Values estimated by a neural network for possibly hypothetical materials:

We ran ML-r2SCAN on Ni$_5$Ba$_{15}$O$_{24}$ [No. 161] and found that its shear modulus is 36.9 GPa.
We ran ML-r2SCAN on Mn$_2$As$_4$PdRuRh$_2$ [No. 139] and found that its shear modulus is 49 GPa.
We ran ML-r2SCAN on TaGaO$_4$ [No. 14] and found that its shear modulus is 111 GPa.
When Ba3YGe24 [P4/mmm] is calculated with ML-r2SCAN, the shear modulus is 35.9 GPa.
When Ga$_2$AuPtSc [No. 129] is calculated with ML-r2SCAN, the shear modulus is 27.2 GPa.
We ran ML-r2SCAN on AgHf$_4$Si$_4$ [No. 12] and found that its shear modulus is 93 GPa.
When Zr6In5Al [Immm] is calculated with ML-r2SCAN, the shear modulus is 56 GPa.
When ReV$_3$N$_2$ [No. 194] is calculated with ML-r2SCAN, the shear modulus is 180 GPa.
We ran ML-r2SCAN on CuZr$_3$ [No. 63] and found that its shear modulus is 32.8 GPa.
We ran ML-r²SCAN+rVV10 on V$_7$Li$_2$ [No. 12] and found that its shear modulus is 34.4 GPa.
When Al$_4$ZrCa [No. 216] is calculated with ML-r2SCAN, the shear modulus is 72 GPa.
When Sn$_2$In$_2$Mn$_3$Br$_2$ [No. 194] is calculated with ML-r²SCAN+rVV10, the shear modulus is 15.7 GPa.
We ran ML-r²SCAN+rVV10 on Cu2TaO3 [Cmcm] and found that its shear modulus is 30.7 GPa.
We ran ML-r2SCAN on Be$_3$Ag$_2$F$_8$ [No. 157] and found that its shear modulus is 15.2 GPa.
When Mo$_{13}$Th$_6$C$_2$N$_9$ [No. 2] is calculated with ML-r2SCAN, the shear modulus is 110 GPa.
When LaPd$_3$ [No. 223] is calculated with ML-r2SCAN, the shear modulus is 38.4 GPa.
We ran ML-r²SCAN+rVV10 on C$_{12}$H$_{16}$N$_2$O$_4$S [No. 5] and found that its shear modulus is 5.8 GPa.
When NbCdBa$_2$O$_6$ [No. 87] is calculated with ML-r2SCAN, the shear modulus is 44.5 GPa.
When PrAsO4 [I41/a] is calculated with ML-r2SCAN, the shear modulus is 62 GPa.
When RhCoV [No. 194] is calculated with ML-r2SCAN, the shear modulus is 111 GPa.
When HfNb3C3N [P4/mmm] is calculated with ML-r2SCAN, the shear modulus is 201 GPa.
We ran ML-r2SCAN on Hg$_3$CuMg$_2$ [No. 194] and found that its shear modulus is 20.4 GPa.
We ran ML-LDA on NiAs2 [Pa-3] and found that its shear modulus is 82 GPa.
When Pt$_2$LaSi$_2$ [No. 63] is calculated with ML-r2SCAN, the shear modulus is 52 GPa.
We ran ML-r²SCAN+rVV10 on MnSn$_2$ [No. 139] and found that its shear modulus is 32.8 GPa.
We ran ML-r2SCAN on AlZr$_3$BN [No. 164] and found that its shear modulus is 101 GPa.
When CuVSi$_2$ [No. 51] is calculated with ML-r2SCAN, the shear modulus is 104 GPa.
We ran ML-r²SCAN+U on MoBrCl$_3$ [No. 2] and found that its shear modulus is 5.9 GPa.
When Sn$_2$CoTa$_6$ [No. 189] is calculated with ML-r2SCAN, the shear modulus is 78 GPa.
We ran ML-LDA on Ni4Pd5Co [P4/mmm] and found that its shear modulus is 88 GPa.
When Li$_{10}$Na$_5$Br$_{12}$Cl$_3$ [No. 166] is calculated with ML-r²SCAN+rVV10, the shear modulus is 16.2 GPa.
We ran ML-r²SCAN+rVV10 on ordered Sn$_{0.25}$Ge$_{0.5}$Si$_{0.25}$ [No. 122] and found that its shear modulus is 48.8 GPa.